A fitted model's guesses for real and hypothetical materials (not first-principles results).

crystal & symmetry & theory & remark & result \\
\hline
Cs₂Re₆S₁₁ & R3̄c & ML-r²SCAN & - & formation energy from the elements -0.84 eV/atom \\
PbDyBi₃Zr₃O₁₃ & P6₃ & ML-HSE06 & 4f levels left out & predicted band-gap energy 3.98 eV \\
Ba₃InAs₃ & Cmce & ML-HSE06 & - & predicted band-gap energy 1.20 eV \\
Sb(0001) on MgTiO3(10−14) (ilmenite structure) & - & ML-r²SCAN+rVV10 with HSE06 band edges & - & electron barrier height 1.38 eV \\